Neural-network predictions for possibly hypothetical materials:

1. Cr2CuLuNaS6 (P2_1): ML-r2SCAN meta-GGA conduction-band effective mass 2.56 m_0
2. K2Cs2ThSe4 (potassium cesium thorium selenide) (C2/m): ML-r²SCAN+rVV10 conduction-band effective mass 0.92 m_0